Surrogate-model predictions

monoclinic HfO2, K_i-Cu_i | surrogate HSE06 | E_bind for Cu_i[+] + K_i[+] -> (Cu_i–K_i)[2+] (energy cost of separating the pair) -0.02 eV